Q: What does ML-HSE06 give for RbAsO2 (rubidium metaarsenite) (P42/mnm, tetragonal)?
A: The refractive index is 1.65.

Task: estimate the ML-r2SCAN result for TiGe4O10 (P-1, triclinic).
Answer: refractive index 2.1

Q: What does ML-HSE06 give for NdCrO3 (neodymium chromite) (Pnma, orthorhombic)?
A: The refractive index is 2.2.

Task: estimate the ML-HSE06 result for Ba2SnRuF12 (P-1, triclinic).
Answer: refractive index 1.55

Q: What does ML-r²SCAN+U and HSE06 give for LiAlCr4O6 (C222, orthorhombic)?
A: The refractive index is 2.2.

Q: What does ML-r²SCANh, of the electrons alone, at long wavelengths give for Be2Zr3O8 (C2/m)?
A: The refractive index is 2.0.

Task: estimate the ML-r²SCAN, of the electrons alone, at long wavelengths result for AlGe12Si16P3 (P1, triclinic).
Answer: refractive index 3.6

Task: estimate the ML-HSE06 result for KCaB2H9 (P3m1, trigonal).
Answer: refractive index 1.59

Task: estimate the ML-r²SCANh, of the electrons alone, at long wavelengths result for ordered AlAs0.8P0.2 (C2, monoclinic).
Answer: refractive index 2.8

Task: estimate the ML-HSE06 result for NaLaSe3O8 (P3m1).
Answer: refractive index 1.7

Task: estimate the ML-HSE06, on the structure from r²SCAN+U+rVV10, of the electrons alone, at long wavelengths result for WO(PO4) (P4/n, tetragonal).
Answer: refractive index 2.0

Task: estimate the ML-r²SCAN and r²SCAN+rVV10 result for HfBeS3 (Pnma).
Answer: refractive index 2.6

Q: What does ML-r²SCAN, of the electrons alone, at long wavelengths give for MoNa2O4 (I41/a, tetragonal)?
A: The refractive index is 1.7.

Q: What does ML-r2SCAN give for Li3SbO3 (C2/m, monoclinic)?
A: The refractive index is 1.9.

Task: estimate the ML-HSE06 result for KLu4TiCuSe4S5 (I-4, tetragonal).
Answer: refractive index 2.5

Task: estimate the ML-HSEsol, of the electrons alone, at long wavelengths result for ordered Ti0.25Zr0.75O2 (Ia-3, cubic).
Answer: refractive index 2.3